Neural-network predictions for real and hypothetical materials (not calculations):

With ML-r2SCAN, we obtain for CaAu3Al3 (P21/m) an rms Fermi velocity ⟨v_F²⟩^(1/2) of 6.62 ×10⁵ m/s.

With ML-r2SCAN+rVV10, we obtain for orthorhombic PtTe2F12 (Pnnm) (at 300 K) a frequency at which the normalised accumulated lattice thermal conductivity reaches 50% of 28.7 cm⁻¹.

Calculations on Th2Mo3PdW3Se10O6 (P3) with ML-r2SCAN+rVV10 yield a B of 55 GPa.

With ML-r2SCAN+rVV10, we obtain for monoclinic Ti2CrSe6 (C2/m) an interband imaginary permittivity ε″ at 0.5 eV of 15.9.